Approximate values from a learned model for real and hypothetical materials (not first-principles results):

ML-r²SCAN run on amorphous SiO2/HfO2 with an oxide layer of 75% Sc and 25% Yb (remark: a learned potential made the glass; this method failed a lab check; the HfO2 is largely crystalline) finished: threshold shift = -0.136 V
ML-r²SCAN run on a-ZrO2 with an AlBe overlayer, with 4.5 O/nm² at the interface (remark: a learned potential made the glass; this method failed a lab check) finished: effective work function = 3.59 eV
ML-r²SCAN run on Ti2Pd/AlGaN2(0001) finished: interface energy = -0.64 J/m²
ML-r²SCAN run on amorphous silicon tantalum calcium oxide (Ta/(Si+Ta+Ca) = 0.2, Ca/(Si+Ta+Ca) = 0.08) (remark: a learned potential made the glass) finished: static dielectric constant = 6.24
ML-r²SCAN run on La3Sc5NiGe3C4 (I-4m2) finished: plasma frequency = 1.65 eV
ML-r²SCAN run on Ho3ZnHg2P3 (C2/m) finished: phonon-limited resistivity at 300 K = 51 μΩ cm
an ML model of the study of adsorption in HSE06 (starting from r2SCAN's structures) run on Zr2Ni9Sb(103) surface (P4/mmm) finished: adsorption energy of H by HSE06 = -1.07 eV
ML-HSE06+SOC run on Cd0.1875Mg0.8125S0.6875Te0.3125–InAs1−xSbx (x = 0.25) heterointerface, coherently strained to (001)-oriented InP0.5Sb0.5 (remark: this method failed a lab check) finished: hole barrier from the first layer into the second = -1.04 eV
ML-r2SCAN+rVV10 run on Tl4La3YS8 (R-3m) finished: energy of formation = -1.74 eV/atom
an ML model of the study of a defect (r2SCAN+rVV10, against HSE06's band edges) run on AcH2I (P-3m1), Ge on I's site (remark: further charges may be stable) finished: defect's formation energy in mid-gap, under the growth that favours it = 3.45 eV
ML-r²SCAN run on spinel copper cobalt sulfide finished: shear modulus = 47.2 GPa
ML-r2SCAN+rVV10 run on monolayer MoSSe (Se side down) on VS2 finished: unrelaxed work of separation = 0.35 J/m²
ML-HSE run on Bi2O2Se (bismuth oxyselenide) (Pnnm), (100) face, from the bulk band edges finished: ionization energy = 5.04 eV
ML-r²SCAN run on LaSc3Ga8 (R3m) finished: plasma frequency = 3.70 eV
ML-r2SCAN+rVV10 run on amorphous Zr41Al40B19 oxide (remark: a learned potential made the glass) finished: Young's modulus = 128 GPa
ML-r²SCAN run on ScPd3B2 (P6/mmm) finished: energy of formation = -0.42 eV/atom